Estimates for ideal, clean interfaces

Formula	Functional	Work of separation (WoS) [J/m2]
film of tetragonal CuInS2(101) on zircon-type NbBO4(100)	ML-estimated r2SCAN+rVV10	0.4
film of tetragonal Nb4N5(001) on cubic RuAl(100)	ML-estimated r2SCAN+rVV10	3.8